Machine-learning estimates, not calculations

With estimated HSE06, we obtain for V(O)–As(O) in m-HfO2 a binding energy Eb (energy cost of separating the pair) for As(O) (q = -1) + V(O) (q = 0) → (As(O)-V(O)) (q = -1) of 0.77 eV.

Calculations on Ga on Sn's site next to Li on Sn's site in rutile SnO2 [P42/mnm] with ML-estimated HSE06 yield a binding energy Eb (energy cost of separating the pair) for Ga(Sn) (q = -1) + Li(Sn) (q = -2) → (Ga(Sn)-Li(Sn)) (q = -3) of -0.23 eV.

With ML-HSE06, we obtain for Ni(Ti)–C(Ti) in rutile TiO2 [P42/mnm, no. 136] a binding energy Eb (energy cost of separating the pair) for C(Ti) (q = -2) + Ni(Ti) (q = -2) → (C(Ti)-Ni(Ti)) (q = -4) of 0.1 eV.

Calculations on Ti on In's site next to interstitial H in InGaZnO4 [P2/m] (an ordered alloy) with estimated HSE06 yield a binding energy Eb (energy cost of separating the pair) for Ti(In) (q = +1) + H(i) (q = +1) → (Ti(In)-H(i)) (q = +2) of -0.19 eV.

With estimated r²SCAN, we obtain for diffusion of interstitial C in zircon-type ZrSiO4 (charge state +2) a migration barrier of 1.56 eV.

With ML-estimated HSE06, we obtain for Si(Ge)–B(Ge) in alpha-quartz GeO2 a binding energy Eb (energy cost of separating the pair) for Fermi level at the host's own trapped hole's level of 0.21 eV.

Calculations on Fe(i)–Zr(Si) in quartz (SiO2) [P3221, no. 154] with ML-predicted HSE06 (remark: shallow levels aren't counted) yield a (+/0) CTL below the CBM of 3.63 eV.

Calculations on H(i)–Fe(Zn) in ZnO with ML-predicted HSE06 yield a binding energy Eb (energy cost of separating the pair) for n-type limit, EF = Ec of 0.26 eV.